ML estimates for materials that may not exist (not first-principles results):

At the ML-DFT-r2SCAN level, ScVCo2 intermetallic [P4/mmm] shows a shear-wave speed c_s of 3.5 km s⁻¹.

According to ML-r²SCAN+rVV10, As2 Na1 S3 [Pmmn] has a mass per unit volume of 3.1 g/cm³.

According to ML-DFT-r2SCAN, the indium hafnium nitride InHf6N3 [P21/m] has a mass per unit volume of 13 g/cm³.

At the ML-r²SCAN+rVV10 and r²SCAN level, Ba4SbPO [I4mm] shows a highest infrared-active longitudinal optical mode frequency of 322 1/cm.

According to ML-r²SCAN+rVV10 shifted to the HSE06 gap, the zinc gallium scandium telluride ZnGaScTe4 [Pna21] has a c-axis refractive index at 589 nm of 3.6.

At the ML-DFT-r2SCAN level, B2 N1 V5 [I4/mcm] shows a lightness (L*) of 79.

According to ML-r²SCAN+rVV10 with HSE06 band edges, C2/m ZnV2O6(201) on C2/c BiVO4(010) has an electron barrier from BiVO4 into ZnV2O6 of -0.1 eV.

According to ML-DFT-r2SCAN, La2AuIn8 intermetallic [P4/mmm] has a reflectance (λ = 450 nm) of 66 %.

At the ML-DFT-r2SCAN level, YRh4B [P6/mmm] shows a phonon contribution to the Helmholtz free energy (T = 600 K) of -142 meV/atom.

According to ML-DFT-r2SCAN, a (0 0 1)-oriented surface of B2 Mn2 P1 Y2 [C2/m] has an average surface stress (f_xx + f_yy)/2 (positive in tension) of 0.6 N/m.

At the ML-r²SCAN+rVV10 shifted to the HSE06 gap level, Cl4 Ge1 [P21/c] shows a long-wavelength limit of the optical refractive index n_∞ of 1.7.

At the ML-DFT-r2SCAN level, the iron copper germanide Fe3CuGe4 [Pm] shows a volume of 14 Å^3/atom.